None of the values below was calculated or measured; each is a machine-learned estimate of what the named method would yield. Some random noise has been added.

With ML-predicted DFT-r2SCAN, the segregation energy for one sulfur atom in place of a host Si atom at the Mo3Ge/Si (111) interface (remark: an idealized interface) is about -2.5 eV.
Question: For the ($\mathrm{B_{Ge}}$ + $\mathrm{Al_{i}}$) complex in Ge, what is the pairing energy (neutral defects, positive = bound) in ML-predicted DFT-HSE06? Answer: 1.4 eV.
For a defect pair of substitutional Y and substitutional Sr in germanium, the association energy (neutral pair from neutral constituents, positive if bound) at the ML-predicted DFT-HSE06 level of theory is about 2.8 eV.
Question: For the O–Nb complex (O_{i}–Nb_{Si}) in diamond cubic silicon (Fd-3m), what is the complex binding energy for neutral pair from neutral constituents (positive = bound) in ML-predicted DFT-HSE06? Answer: 1.4 eV.
For Au on Si's site next to interstitial Ag in zinc-blende SiGe (F-43m, an ordered alloy), the ML-predicted DFT-HSE06 binding energy E<sub>b</sub> for neutral pair from neutral constituents (positive if bound) is about 1.10 eV.
When the a-Y0.8Al0.2O1.5/Si (100) interface with a single niobium interstitial (remark: an idealized interface; a learned potential made the glass) is treated with ML-predicted DFT-r2SCAN, the energy of segregation (dopant at the optimal interface site minus dopant in the semiconductor) is -0.43 eV.
The value we adopt for the ML-predicted DFT-r2SCAN dopant segregation energy (best interface site relative to the semiconductor interior, negative if the interface is preferred) of a single arsenic atom replacing Ge at the buried interface of W-covered Ge (100) (remark: an idealized interface) is -1.60 eV.
Question: For one aluminum atom in an interstitial position placed at the W5Si3 (W5Si3 type)-on-Si (111) interface (remark: an idealized interface), what is the interface segregation energy (lowest-energy interface site minus semiconductor bulk site) in ML-predicted DFT-r2SCAN? Answer: -2.2 eV.
If ML-predicted DFT-r2SCAN is used for interstitial tantalum at the interface of Pt2Si (ThH2 type) on Si (110) (remark: an idealized interface), the resulting segregation energy is -1.5 eV.
The association energy (energy released on pairing, with all species neutral) for gold substituting for W and one aluminum atom adsorbed on the sheet side by side in WS2 monolayer, according to ML-predicted DFT-HSE06, is about 3.4 eV.
If ML-predicted DFT-r2SCAN is used for the IrO2/Si (110) heterointerface hosting a single scandium interstitial (remark: an idealized interface), the resulting bulk-to-interface segregation energy is -3.40 eV.
In the ML-predicted DFT-r2SCAN description of the Mg (hcp)/Si (111) heterointerface hosting one oxygen atom in an interstitial position (remark: an idealized interface), the interfacial segregation energy (energy at the preferred interface site, taking the semiconductor interior as zero) is about -1.8 eV.
If ML-predicted DFT-r2SCAN is used for interstitial iron at an interface site in the Au (fcc)/Si (110) stack (remark: an idealized interface), the resulting energy of segregation (dopant at the optimal interface site minus dopant in the semiconductor) is about -1.0 eV.
Question: For Co on Ge's site next to interstitial Ta in diamond-cubic Ge (Fd-3m), what is the pairing energy for neutral defects (isolated defects minus complex) in ML-predicted DFT-HSE06? Answer: 2.4 eV.
For rock salt-structured TiN (001) covered first with silicon at a coverage of 0.56 ML and then with Pd (001) (remark: not checked against measurements), the interfacial work of separation (both surfaces relaxed, impurity retained by the one that binds it more strongly) at the ML-predicted DFT-r2SCAN level of theory is 1.1 J m-2.
In the case of Ag (001)/rutile-structured IrO2 (101) with chromium at a dose of 5.1e14 cm^-2 between film and substrate (remark: this method has passed no lab check, and failed one on pairs that react), the relaxed adhesion energy (work per area to split the interface, minimized over which surface keeps the impurity) from ML-predicted r²SCAN+rVV10 is about 1.3 J m-2.
